Learned estimates of DFT results for known or invented materials (not calculations)

Cu2Ti3Si(PO4)6 (P1) by ML-r²SCANh => predicted band gap 1.22 eV
Tl3AsSe4 (P2/c) by ML-r²SCAN+rVV10 => bulk modulus B_0 27.4 GPa
La4Zn2FeNiSeO14 (P1) by ML-r²SCAN+U => effective mass of a hole (m*_h) 2.55 m0
SrNiCu2 (R3m) by ML-r2SCAN => shear modulus G 29.9 GPa
interface between NiAl (110) and rock salt-structured NbN (001) by ML-r²SCAN+rVV10 (remark: this method failed a lab check) => work of interfacial separation per unit area 2.08 J/m²
a-Al0.67Sr0.21Ca0.12O1.108N0.151 by ML-r²SCAN+rVV10 (remark: a learned potential made the glass) => Young's modulus of elasticity 104 GPa
a-Ge24As18Te58 by ML-HSE06 (remark: a learned potential made the glass) => predicted E_g excluding tail states 1.32 eV
amorphous 36.1In2O3·32.7SnO2·31.3SiO2 by ML-r²SCAN+rVV10 (remark: a learned potential made the glass) => mass per unit volume 5.79 g cm⁻³
interface between V (110) and orthorhombic perovskite-structured YAlO3 (010) by ML-r²SCAN+rVV10 with HSE06 band edges => n-type SBH 3.25 eV
CaLu3Pd2 (P4/mmm), (100) facet by ML-r2SCAN => electron work function 3.13 eV
Na2S (Fm-3m), As dopant on a S site by ML-r²SCAN+rVV10 with HSE06 band edges (remark: further charges may be stable) => (+/0) defect level above the top of the valence band 0.82 eV
P4/nmm PrSF (001)/I4/mmm Bi2O2Se (103) heterojunction by ML-r²SCAN+rVV10 with HSE06 band edges (remark: 4f levels left out) => valence band offset of PrSF with respect to Bi2O2Se -0.67 eV